Co2CaO4 (Fd-3m), O vacancy
functional: ML-r²SCAN with HSE06 band edges
remark: further charges may be stable
acceptor ionization energy (0/-1): 2.60 eV

aluminum nitride (0001̄)/erbium monosulfide interface
functional: ML-r²SCAN with HSE06 band edges
remark: this method failed a lab check; 4f levels left out
φBn: 1.97 eV

WIr on GaN(10-10)
functional: ML-r²SCAN with HSE06 band edges
remark: this method failed a lab check
φBn: 1.13 eV

Ce₂Fe₆Be₁₁ (R3̄m, rhombohedral)
functional: ML-DFT (r2SCAN)
bulk modulus B0: 106 GPa